The following values are all machine-learning estimates of the named functional's results, rather than calculations or measurements. Some random noise has been added.

Here the pairwise binding energy for the W_i defect next to interstitial Na in HfZrO4 (Pc) (remark: all defects neutral) is given by ML-predicted HSE06 as about 0.5 eV.
This section concerns Bi on the Cd sublattice and the Sb-on-Te substitution in adjacent positions in the CdTe (F-43m) lattice, whose neutral complex binding energy in ML-predicted HSE06 is about 2.0 eV.
Note on the 1NN complex of substitutional Ge on the Si site with interstitial Sc in HfSiO4 (I41/amd): binding energy (separated minus paired, all defects neutral) with ML-predicted HSE06 is 1.3 eV.
We report the ML-predicted HSE06 defect-pair binding energy for an extra Pd atom between lattice sites with the Zr_Sn substitutional defect as its nearest neighbour in SnO (remark: all defects neutral) as 0.72 eV.
Here the pair dissociation energy (energy needed to split the neutral pair into isolated neutral defects) for a defect pair in HfO2 (Pca21) with the Mo interstitial next to Mn at an interstitial site is given by ML-predicted HSE06 as 0.8 eV.
